Formula; Space group; Case; Theory; Surface energy [J/m²]
Ti5RuZn4; P4/mmm; (001)-oriented surface; ML-DFT (r2SCAN); 1.90
Ag5AsS4; Immm; (105)-oriented surface; ML-DFT (r2SCAN); 0.24
Ag2HgSnSe3S; Cm; (100) surface; ML-r2SCAN+rVV10; 0.35
CuRu2O4; P42/mbc; (310)-oriented surface; ML-r2SCAN+U+rVV10; 1.56